{"formula": "Ta2O5–Al2O3–ZrO2 glass (53.2 mol% Ta2O5, 27 mol% Al2O3, 19.8 mol% ZrO2)", "xc": "ML-r²SCAN with HSE06's shift", "remark": "a learned potential made the glass; this method failed a lab check", "estimated Tauc gap [eV]": 4.82}
{"formula": "amorphous Si78Pd22 oxynitride with 7% N", "xc": "ML-r²SCAN with HSE06's shift", "remark": "a learned potential made the glass; this method failed a lab check", "estimated Tauc gap [eV]": 4.17}